crystal; space group; system; method; remark; result
IrMg/alumina, interfacial oxygen 7 nm⁻²; -; -; ML-r2SCAN; a learned potential made the glass; unrelaxed work of separation 3.02 J/m²
Na2ZnCl2F2; C2/m, #12; -; ML-r2SCAN; -; mean electron effective mass 0.49 electron masses
Th2N2ClF; R-3m, #166; -; ML-r²SCAN+rVV10; -; shear modulus 33.4 GPa
CaSc2TiO6; R3, #146; F_O center, in the growth that favours it most; ML-r²SCAN with HSE06 band edges; further charges may be stable; formation energy with Fermi level in mid gap -1.12 eV
Ba2ScInO5; P-43m, #215; -; ML-r2SCAN; -; estimated band gap 2.96 eV
β-(AlxIn1−x)2O3 (x = 0.75)/β-(AlxGa1−x)2O3 (x = 0.75) heterojunction on a (−201) β-Al0.25In0.25Ga1.5O3 substrate; -; -; an ML model of a dielectric-dependent hybrid + spin-orbit coupling; this method failed a lab check; hole barrier from the first layer into the second 0.24 eV
alpha-tantalum; -; gallium dissolved at low concentration; ML-r2SCAN; -; heat of solution from its element -0.40 eV
ZrReB5W3; P42/mnm, #136; -; ML-r2SCAN; -; shear modulus 196 GPa